# Learned estimates of DFT results for possibly hypothetical materials (not simulated directly)

According to ML-DFT (r2SCAN), KAuH2 [I4/mcm] has an electron mass (in the ab plane) of 0.43 m_e.

According to ML-DFT (r2SCAN), Mn7P3 [P63mc] has a volume of 12.7 Å³ per atom.

According to ML-DFT (r2SCAN), LaMg5Ir6 [Cmmm] has a rms Fermi velocity of 6.70 ×10⁵ m/s.

According to ML-hybrid DFT (HSE06), Hf vacancy in HfO2 [Pca21] (remark: further charges may be stable) has a transition level below conduction band (0/-1) of 4.72 eV.

According to ML-r²SCAN+U, AsMnO6Sn [C2/c] has a magnetisation of 0.512 T.

At the ML-DFT (r2SCAN) level, Ga3PdSc2 [P6_3/mmc] shows an interband ε2 (1.25 eV) of 27.6.

At the ML-r²SCAN+rVV10 with HSE06 band edges level, the CdF2(110) (Fm-3m)/Cu2GeSe3(010) (Cc) interface shows a conduction offset (film less substrate) of 0.13 eV.

According to ML-r²SCAN+rVV10, Co3SnBiP [P42/nmc] has a reflectance (650 nm) of 52.6 %.

At the ML-DFT (r2SCAN) level, LaRu5 [C2/m] shows a largest atomic moment of 0.57 μB.

According to ML-HSEsol, Ag8Al7Hg16S32Sb [I-42m] has a density of 6.06 g/cm³.

According to ML-DFT (r2SCAN), Ca5In3 [P-62m] has a formation energy with spin-orbit coupling of -0.51 eV/atom.

According to ML-DFT (r2SCAN), Al4Pt3 [R-3m] has a hydrostatic bulk modulus of 169 GPa.